Machine-learning estimates for materials that may not exist.

compound & symmetry & functional & imaginary relative permittivity (2nk) at 633 nm \\
\hline
ThRhIn & P-62m, No. 189 & ML-DFT (r2SCAN) & 19.9 \\
Zr3Ti2Pt3 & P63/mcm, No. 193 & ML-DFT (r2SCAN) & 25.9 \\
YHfSc4Ti2S4N4 & Pm & ML-DFT (r2SCAN) & 8.3 \\
MgPt5 & P1, No. 1 & ML-DFT (r2SCAN) & 24.6 \\
TaNb2Pd8 & C2/m, No. 12 & ML-DFT (r2SCAN) & 28.0 \\
Y2TaIn4Ge4 & Immm, No. 71 & ML-DFT (r2SCAN) & 27.9 \\
La2YMg7In9 & P-3m1, No. 164 & ML-DFT (r2SCAN) & 24.1 \\
Mn8Co13Sb8 & F-43m, No. 216 & ML-DFT (r2SCAN) & 16.7 \\
YGaGe & P-1, No. 2 & ML-DFT (r2SCAN) & 22.4 \\
Ca3AlGa8Cu4Au6 & R-3m, No. 166 & ML-DFT (r2SCAN) & 14.6 \\
Ca2RhMg & P4/mmm, No. 123 & ML-DFT (r2SCAN) & 9.4 \\
Y7Sc2SnPd2W5 & P-1, No. 2 & ML-DFT (r2SCAN) & 20.5 \\
Ra5Na2Nb7O21 & Pnnm, No. 58 & ML-DFT (r2SCAN) & 0.9 \\
Y4InGa3 & Pmm2 & ML-DFT (r2SCAN) & 13.2 \\
Hf4YCd & F-43m, No. 216 & ML-DFT (r2SCAN) & 20.3 \\
RuSb3 & Pm-3m, No. 221 & ML-DFT (r2SCAN) & 19.7 \\
ScCoGa2 & Cmcm, No. 63 & ML-DFT (r2SCAN) & 18.7 \\
VCr2Pd4 & Immm, No. 71 & ML-DFT (r2SCAN) & 24.6 \\
Mg14In7Ag4Pd2 & P-62m, No. 189 & ML-DFT (r2SCAN) & 21.9 \\
Hf2Fe3Sn & P63/mmc, No. 194 & ML-DFT (r2SCAN) & 23.4 \\
Ba2Zn4Ga3Bi & P-4m2, No. 115 & ML-DFT (r2SCAN) & 20.8 \\
LaPt6Cu & P4/mmm, No. 123 & ML-DFT (r2SCAN) & 22.3 \\
Ca2Rh4PdSb3 & P-4m2, No. 115 & ML-DFT (r2SCAN) & 15.4 \\
Rh5Al6 & Immm, No. 71 & ML-DFT (r2SCAN) & 16.2 \\
Al12Co8Pd3Rh & Pc & ML-DFT (r2SCAN) & 14.3 \\
Ti5Ge3Al & P63/mcm, No. 193 & ML-DFT (r2SCAN) & 20.8 \\
Hf6ZrSnGe2B5 & I-4m2, No. 119 & ML-DFT (r2SCAN) & 16.5 \\
SrPtZn11 & C2/m, No. 12 & ML-DFT (r2SCAN) & 20.3 \\
Ca3AsPd2 & Immm, No. 71 & ML-DFT (r2SCAN) & 13.0 \\
V4Fe2O & Fd-3m, No. 227 & ML-DFT (r2SCAN) & 28.5 \\
ZrGaSi & P63/mmc & ML-DFT (r2SCAN) & 21.2 \\
ordered Ba0.5Ca0.5AuAs & P-3m1, No. 164 & ML-DFT (r2SCAN) & 13.3 \\